Surrogate-model predictions (not calculations):

[ML-r²SCAN+rVV10 with HSE06 band edges] ordered Mg0.5Zn0.5Se in No. 31, Pu at the Zn position (remark: further charges may be stable): (+/0) thermodynamic transition level below the conduction band edge = 1.75 eV
[ML-r²SCAN+rVV10 with HSE06 band edges] SrSn3S4 in Pm, Gd on Sn's site (remark: further charges may be stable; 4f levels left out): (+/0) thermodynamic transition level below the conduction band edge = 0.00 eV
[ML-DD-RSH-CAM] cadmium bismuth vanadium oxide (Cd2BiVO6) in No. 36, Te at the Bi position (remark: further charges may be stable): (+/0) thermodynamic transition level below the conduction band edge = 1.46 eV
[ML-HSE] lithium magnesium manganese hydride (LiMg2MnH7) in No. 194, Mn self-interstitial (remark: further charges may be stable): (+/0) thermodynamic transition level below the conduction band edge = 0.90 eV
[ML-HSE] HgAl4As4Se in No. 160, Al on the Hg site (remark: further charges may be stable): (+/0) thermodynamic transition level below the conduction band edge = 0.00 eV
[ML-r²SCAN with HSE06 band edges] Zn2Si2SbAs3 in No. 5, Tb at the Zn position (remark: further charges may be stable; 4f levels left out): (+/0) thermodynamic transition level below the conduction band edge = 0.10 eV
[ML-DD-RSH-CAM] Cu2CdGeTe4 in No. 121, Y at the Cd position (remark: further charges may be stable): (+/0) thermodynamic transition level below the conduction band edge = 0.00 eV
[ML-HSE] CdGaPSe in No. 160, Se on the P site (remark: further charges may be stable): (+/0) thermodynamic transition level below the conduction band edge = 0.00 eV